# Machine-learning estimates for materials that may not exist (not first-principles results)

Task: estimate the ML-DFT-r2SCAN result for ZrB12 (space group Fm-3m).
Answer: shear modulus 214 GPa

Q: What does ML-r2SCAN+rVV10 give for Rb5PdAs2 (space group P63/mmc)?
A: The bulk modulus is 16 GPa.

Task: estimate the ML-DD-r2SCANH with spin-orbit coupling result for V3SiS6 (space group P63/mcm).
Answer: estimated band gap 0.5 eV

Q: What does ML-r2SCAN+rVV10 give for melt-quenched amorphous Ca31Si40Te29 (at.%) (remark: a learned potential made the glass)?
A: The density is 3.6 g/cm³.

Q: What does ML-DFT-r2SCAN give for the RuAl/ZnO (10-10) metal-semiconductor junction?
A: The interface energy is 0.2 J/m².

Q: What does ML-r2SCAN+rVV10 give for Ir(001) on RhSi(001) (FeSi structure) (remark: this method failed a lab check)?
A: The work of separation is 4.6 J/m².

Q: What does ML-r2SCAN+rVV10 on a learned potential's paths give for sulfur diffusion via vacancies in CaS (space group Fm-3m) (ion charge: -2, path: the easiest)?
A: The migration barrier is 2.1 eV.

Q: What does ML-DFT-r2SCAN give for BaSr3N2H2 (space group Cm)?
A: The hole mass is 9 m_e.

Q: What does ML-DFT-r2SCAN give for a dilute Cu solute in Al (space group I4/mmm)?
A: The heat of solution from its element is 0.0 eV.

Q: What does ML-r2SCAN+D3 give for melt-quenched amorphous Ga18Te53S29 (at.%) (remark: a learned potential made the glass)?
A: The formation energy is -0.2 eV/atom.

Task: estimate the ML-DFT-r2SCAN result for CaMgNi2Ge2 (space group P-3m1).
Answer: estimated band gap 0.0 eV

Task: estimate the ML model of a learned potential result for melt-quenched amorphous Si23Se56S21 (at.%).
Answer: density 2.9 g/cm³